Estimates, from a fitted model

For each compound: ML-estimated bulk modulus [GPa]; ML-estimated formation enthalpy [eV per atom]
C2Cr5 is 250, -0.13
Ag2FeO4 is 90, -0.67
La2NiSe4 is 65, -1.69
Er2Mo3S12 is 32, -0.99
La2MnS4 is 67, -2.08
Sn0.8In0.2O (space group Fm-3m, #225) is 50, -1.46
CeLa2O9Yb3 is 140, -3.78
Mg0.215Fe0.6477Sc0.1143O (space group Fm-3m, #225) is 160, -2.12
Fe3Sb2I4N4 is 25, -0.08
Mo9S11 is 63, -0.71
IrO4Ti is 260, -2.03
C3ScSr is 90, -0.30
Fe2Ni3O6 (space group R-3c) is 170, -1.47
O4Pr2Tb is 130, -3.74
CrH2O5Sr is 47, -1.91
KRu4Sb12 is 90, -0.25